These notes report only estimates from a machine-learned model of what the named methods would give, not calculations or measurements. Some random noise has been added.

Within the surrogate r2SCAN+rVV10 approximation, the separation energy per unit area (after relaxation, impurity kept on the side that minimizes the energy) for a film of Pt (111) on α-cristobalite-type SiO2 (001) with a sheet density of 1.1e15 H atoms per cm² at the interface (remark: this method failed a lab check: a work of adhesion's change between two substrates) takes the value 1.5 J m⁻².
In the case of the complex formed by La on the Cu site and an O vacancy defect in cuprite dicopper oxide, the pair binding energy (isolated defects minus complex) for neutral defects from surrogate hybrid DFT (HSE06) is 0.0 eV.
The surrogate r2SCAN+rVV10 value of the work of adhesion (energy per area to part the interface into relaxed surfaces, leaving the impurity where the energy is lower) for the La (111)/PdSi (011) stack with 6.0 atoms/nm² of Si between the layers (remark: this method has passed no lab check, and failed one on pairs that react) is 2.3 J m⁻².
The surrogate DFT (r2SCAN) result for the segregation energy (final minus initial energy as the dopant leaves the semiconductor interior for the best interface site) of an interstitial Na atom sitting between the ScAl3 film and the SiGe (100) surface (remark: an idealized interface) is -1.5 eV.
As for the PdGa/Si (110) heterointerface hosting one Co atom in an interstitial position (remark: an idealized interface), the dopant segregation energy (best interface site relative to the semiconductor interior, negative if the interface is preferred) with surrogate DFT (r2SCAN) comes out at -2.1 eV.
[surrogate hybrid DFT (HSE06)] The binding energy of the added interstitial for a single Ta interstitial bound to a dopant-vacancy complex of composition In2V in diamond cubic Si (Fd-3m) (remark: all defects neutral) is 2.0 eV.
Using surrogate hybrid DFT (HSE06), we find that the pair binding energy for a pair of adjacent defects in 1L-MoTe2 comprising an extra H atom on the monolayer and substitutional B on the Te site (remark: all defects neutral) is 1.3 eV.
The surrogate DFT (r2SCAN) value of the relaxed work of separation (impurity left on the energetically preferred surface) for the In (101)/ZrC (001) interface after the addition of a sheet density of 1.4e15 Cl atoms per cm² (remark: not checked against measurements) is about 0.7 J m⁻².
The table lists the surrogate hybrid DFT (HSE06) binding energy E_b for neutral pair from neutral constituents (energy released on pairing) for the Li(i)-Zr(i) complex in cubic BAs as 0.9 eV.
For the chromium–arsenic complex (Cr_Si–As_Ge) in zinc-blende Si0.5Ge0.5 (F-43m, #216, an ordered alloy), the surrogate hybrid DFT (HSE06) pair binding energy for neutral pair from neutral constituents (isolated defects minus complex) is 1.7 eV.
The surrogate DFT (r2SCAN) prediction for the segregation energy (dopant energy at the best interface site minus that inside the semiconductor) of a single B interstitial at the Si (110) face beneath a layer of Mo (remark: an idealized interface) is -3.6 eV.
The surrogate hybrid DFT (HSE06) result for the E_bind (neutral defects, positive if bound) of the Ni-Nb pair (Ni_i–Nb_i) in Si-I is about 0.84 eV.
The trap binding energy (last interstitial only, all species neutral, positive if trapped) obtained with surrogate hybrid DFT (HSE06) for a single Na interstitial added to the vacancy-centred BV cluster in diamond cubic Si (Fd-3m) is 2.9 eV.
The relaxed separation energy per unit area obtained with surrogate r2SCAN+rVV10 for the interface between Sn (100) and CaF2 (111) containing 0.75 ML of B (remark: this method failed a lab check: a work of adhesion's change between two substrates) is about 0.4 J m⁻².
